Compound  Space group  Case  Theory  Remark  Result
orthorhombic SrNi2P2  Immm  (013) surface  ML-r2SCAN  -  vacuum work function 3.62 eV
orthorhombic ZnAlSbTe  Pmc2_1  interstitial H atom (H_i)  an ML model of the study of a defect (r2SCAN+rVV10, against HSE06's band edges)  further charges may be stable  formation energy of the defect with the Fermi level at mid-gap, under growth conditions that favour it 1.39 eV
amorphous Ge12Te88  -  -  ML-r2SCAN+D3  a learned potential made the glass  formation energy 0.10 eV per atom
orthorhombic CsAgInF6  Imma  -  ML-r2SCAN  -  shear modulus of elasticity 15.3 GPa
amorphous Ga43In36Sn21 oxide  -  -  ML-r2SCAN+rVV10  a learned potential made the glass  gravimetric density 6.22 g/cm³
trigonal CaHf4Hg3N4  P-3m1  -  ML-PBEsol  -  shear modulus of elasticity 67 GPa
trigonal NaGaSn8  P-3m1  -  ML-r2SCAN  -  shear modulus of elasticity 21.0 GPa
Zr2InN(0001)/TiSi(110) junction  -  -  ML-r2SCAN+rVV10  this method failed a lab check  interfacial work of separation 3.50 J/m2